Estimates for ideal, clean interfaces

Calculations on Ru$_5$Si$_3$(110)/CdSiAs$_2$(110) with ML-estimated r2SCAN+rVV10 (remark: this method failed a lab check: work of separation) yield a work per unit area to separate the interface into two free surfaces of 2.7 J/m².